Predictions of a model fitted to DFT for known or invented materials.

ML-HSE06 run on C13H9NOS in P21 (remark: without LO-TO splitting) finished: highest optical phonon frequency at Γ = 3180 cm-1
ML-r2SCAN run on CuAlOTe in P4/nmm, No. 129 (remark: without LO-TO splitting) finished: highest optical phonon frequency at Γ = 570 cm-1